Formula  Symmetry  Theory  Result
Ga3Ge2As2  I41/amd  ML-r²SCAN  rigidity modulus 35.9 GPa
RbNaMgP2O7  Pna21  ML-r²SCAN  Tr(κ_L)/3 of the isotopically pure material at room temperature (BTE, r2SCAN functional) 0.83 W/mK